Surrogate-model predictions

{"formula": "wurtzite GaN", "sg": "P63mc", "case": "1NN complex of one Si atom in place of a host Ga atom with a single Cu atom replacing Ga", "xc": "ML-estimated HSE06", "remark": "shallow levels aren't counted", "depth of the 0/-1 level below the CBM [eV]": 1.85}
{"formula": "3C-SiC", "case": "Sb_C-Zn_C complex", "xc": "ML-HSE06", "defect-pair binding energy for Sb_C(+1) + Zn_C(-2) → Sb_C–Zn_C(-1) [eV]": 0.77}
{"formula": "cubic GaAs", "case": "nearest-neighbor pair of Li replacing a Ga atom and La on the Ga site", "xc": "estimated HSE06", "binding energy with the Fermi level at the conduction band's bottom [eV]": 0.12}
{"formula": "Cu2O", "sg": "Pn-3m", "case": "Be_Cu-Cd_Cu pair", "xc": "ML-predicted HSE06", "binding energy (positive if they attract) (Be_Cu(0) + Cd_Cu(+1) → Be_Cu–Cd_Cu(+1)) [eV]": 0.38}
{"formula": "Ga2O3", "sg": "C2/m", "case": "Cu hopping via vacancies, β-phase, on Ga's site, paired with a vacancy of Ga, charge -4", "xc": "ML-estimated r2SCAN", "hopping barrier for long-range diffusion [eV]": 1.79}
{"formula": "crystalline InGaZnO4, with Ga and Zn ordered in rows", "case": "one Ti atom in place of a host In atom adjacent to the V_Ga defect", "xc": "ML-HSE06", "remark": "shallow levels aren't counted", "transition level above valence band (-1/-2) [eV]": 1.35}
{"formula": "BAs", "sg": "F-43m", "case": "migration of interstitial Be, zinc-blende, charge +2", "xc": "surrogate HSE06", "diffusion barrier [eV]": 1.07}
{"formula": "SnO", "sg": "P4/nmm", "case": "vanadium migration by the interstitial mechanism, tetragonal, charge +4", "xc": "estimated r²SCAN", "migration barrier [eV]": 1.04}
{"formula": "rutile TiO2", "case": "one C atom in place of a host O atom and a single Fe atom replacing Ti side by side", "xc": "ML-HSE06", "charge-conserving binding energy for C_O(+3) + Fe_Ti(-1) → C_O–Fe_Ti(+2) [eV]": 0.85}
{"formula": "diamond", "case": "Au on the C sublattice and Sn at a site normally held by C side by side", "xc": "ML-estimated HSE06", "binding energy associated with Au_C(+1) + Sn_C(0) → Au_C–Sn_C(+1) [eV]": 3.17}
{"formula": "hexagonal BN", "case": "C on B's site next to interstitial Co", "xc": "ML-HSE06", "remark": "shallow levels aren't counted", "transition level for -1/-2 relative to the VBM [eV]": 5.43}
{"formula": "wurtzite BeO", "case": "complex of B replacing a Be atom and C in place of one O atom", "xc": "surrogate HSE06", "binding energy for all-neutral constituents [eV]": 6.41}
{"formula": "fluorite-type NiSi2", "case": "Br_Si–V_Si complex", "xc": "ML-r2SCAN", "migration barrier [eV]": 1.58}
{"formula": "GaSb", "sg": "F-43m", "case": "migration of interstitial S, zinc-blende, charge +2", "xc": "estimated HSE06", "migration barrier [eV]": 1.06}
{"formula": "ZrO2", "case": "Ge atom at an interstitial site, q = +2, monoclinic", "xc": "estimated r2SCAN", "migration barrier [eV]": 2.72}
{"formula": "silicon", "case": "O on the Si site paired with a C_i interstitial", "xc": "ML-estimated HSE06", "binding energy (positive if they attract) (O_Si(+1) + C_i(0) → O_Si–C_i(+1)) [eV]": 2.76}
{"formula": "monoclinic HfO2", "case": "extra, interstitial chromium atom beside an As_O substitution", "xc": "estimated HSE06", "remark": "shallow levels aren't counted", "ε(+3/+2) above the valence band maximum [eV]": 1.89}
{"formula": "cubic Sc2O3", "case": "Sc_O-Co_i complex", "xc": "surrogate HSE06", "binding energy (positive if they attract) (between neutral defects) [eV]": 1.87}
{"formula": "zinc-blende ZnS", "sg": "F-43m", "case": "nearest-neighbour pair of Fe at an interstitial site and substitutional Si on the Zn site", "xc": "surrogate HSE06", "fixed-charge binding energy (q = 0) [eV]": 0.67}
{"formula": "hexagonal La2O3", "case": "zirconium in place of one lanthanum atom paired with a Ni_i interstitial", "xc": "ML-estimated HSE06", "binding energy of the -2 complex [eV]": 0.64}
{"formula": "zinc-blende ZnSe", "case": "interstitial Hf, q = +1", "xc": "surrogate r2SCAN", "migration barrier [eV]": 1.23}
{"formula": "zircon, ZrSiO4", "case": "nearest-neighbor pair of indium substituting for zirconium and carbon replacing a silicon atom", "xc": "surrogate HSE06", "remark": "shallow levels aren't counted", "E(-1/-3) − E_VBM [eV]": 6.05}
{"formula": "diamond-cubic Ge", "sg": "Fd-3m", "case": "nearest-neighbor pair of an In_Ge substitution and an Al atom occupying a Ge site", "xc": "surrogate HSE06", "charge-neutral pair binding energy [eV]": -0.12}
{"formula": "Hf0.5Zr0.5O2 in hafnia's polar orthorhombic form, with Hf and Zr in alternate (001) planes", "case": "Sr replacing a Zr atom paired with substitutional W on the Hf sublattice", "xc": "estimated HSE06", "remark": "shallow levels aren't counted", "energy of the -3/-4 transition above the valence band top [eV]": 5.2}